Surrogate-model predictions for materials that may not exist (not calculations):

According to ML-HSE06, Na2Be(CO3)2 (space group No. 2) has a predicted min. direct gap of 6.98 eV. At the ML-HSE06 level, MgMn2S3 (space group No. 139) shows a predicted min. direct gap of 3.03 eV. At the ML-HSE06 level, Na3LiCr4Te2Se6 (space group No. 14) shows a predicted min. direct gap of 1.22 eV. According to ML-r²SCAN, Rb2ZnH4 (space group No. 62) has a predicted min. direct gap of 4.72 eV. At the ML-HSE06 level, BeAlCrSe4 (space group Imma) shows a predicted min. direct gap of 1.83 eV. At the ML-r²SCAN level, Ba3O(OH)2Br2 (space group No. 12) shows a predicted min. direct gap of 4.47 eV. According to ML-HSE06, ZnCoClO6 (space group No. 149) has a predicted min. direct gap of 3.88 eV. According to ML-r²SCAN+U+rVV10, ScBiTe3 (space group No. 166) has a predicted min. direct gap of 1.20 eV.